According to ML-DFT-r2SCAN, P5Bi4Se (space group I4/mmm, tetragonal) has a resistivity ρ at 300 K of 27.0 micro-ohm cm.
At the ML-DFT-r2SCAN level, Ba4Ti3O10 (space group Imma, orthorhombic) shows an average linear thermal expansion coefficient at 300 K of 12.4 10⁻⁶/K.
At the ML-r²SCAN+rVV10 level, monoclinic HfS3(001)/monoclinic ScNbO4(010) (remark: this method failed a lab check) shows a work of separation of 0.39 J m⁻².
According to ML-DFT-r2SCAN, a GdRh(041) slab (space group Cmcm, orthorhombic) has an electron work function of 3.36 eV.
According to ML-r²SCAN+rVV10 with HSE06 band edges, silicon on the cesium site in CsSiTe2 (space group C2/m, monoclinic) (remark: further charges may be stable) has a trap level Et − Ev (+1/0) of 0.87 eV.
According to ML-r²SCAN with HSE06 band edges, hydrogen at an interstitial site in AgZnAlF6 (space group P-31c, trigonal) (in the growth that favours it most) (remark: further charges may be stable) has a defect formation enthalpy with the Fermi energy at midgap of 2.05 eV.
At the ML model of the study of a defect (r²SCAN+rVV10, against HSE06's band edges) level, hydrogen at an interstitial site in Ti8TeS4O23 (space group C222, orthorhombic) (remark: further charges may be stable) shows a defect formation energy (DFE) with EF at the center of the band gap, under defect-favoring growth conditions of 0.18 eV.
According to ML-DFT-r2SCAN, a U2W3Ge4(100) slab (space group P2_1/c, monoclinic) has a surface energy of 1.39 J m⁻².